iron ditelluride in P6₃/mmc, no. 194, paired Fe-on-Te and Te-on-Fe antisites, charge: 0 / ML-r²SCAN+rVV10 / swap energy ΔE_swap for two nearby atoms 3.33 eV
HfRu₂Zn in P4/mmm, no. 123, paired Ru-on-Hf and Hf-on-Ru antisites, charge: 0 / ML-DFT (r2SCAN) / swap energy ΔE_swap for two nearby atoms 1.68 eV
La4CoCu3 in Pmm2, Cu and Co on each other's sites, charge: 0 / ML-DFT (r2SCAN) / swap energy ΔE_swap for two nearby atoms -0.06 eV
Y₅Te₂ in C2/c, no. 15, paired Te-on-Y and Y-on-Te antisites, charge: 0 / ML-DFT (r2SCAN) / swap energy ΔE_swap for two nearby atoms 2.68 eV
NiAu₂Pt₂ in I4/mmm, no. 139, paired Au-on-Pt and Pt-on-Au antisites, charge: 0 / ML-DFT (r2SCAN) / swap energy ΔE_swap for two nearby atoms 0.22 eV
NaFeMoO5 in P3m1, Mo and Na on each other's sites, charge: 0 / ML-DFT (r2SCAN) / swap energy ΔE_swap for two nearby atoms 4.42 eV
iron monosilicide in C2/m, no. 12, paired Fe-on-Si and Si-on-Fe antisites, charge: 0 / ML-DFT (r2SCAN) / swap energy ΔE_swap for two nearby atoms 1.91 eV
CsCl-type uranium arsenide, paired U-on-As and As-on-U antisites, charge: 0 / ML-DFT (r2SCAN) / swap energy ΔE_swap for two nearby atoms 4.79 eV
ZnB₄Sb₃ in P1, no. 1, paired B-on-Zn and Zn-on-B antisites, charge: 0 / ML-r²SCAN+rVV10 / swap energy ΔE_swap for two nearby atoms 1.79 eV
TiHf₃N₄ in Pm3̄m, no. 221, paired Hf-on-Ti and Ti-on-Hf antisites, charge: 0 / ML-DFT (r2SCAN) / swap energy ΔE_swap for two nearby atoms -0.13 eV
Cu2HgSnTe3Se in Cm, Cu and Hg on each other's sites, charge: 0 / ML-r²SCAN+rVV10 / swap energy ΔE_swap for two nearby atoms 0.15 eV
Mg₂HgZnS₄ in I4̄2m, no. 121, paired Hg-on-Zn and Zn-on-Hg antisites, charge: 0 / ML-r²SCAN+rVV10 / swap energy ΔE_swap for two nearby atoms 0.04 eV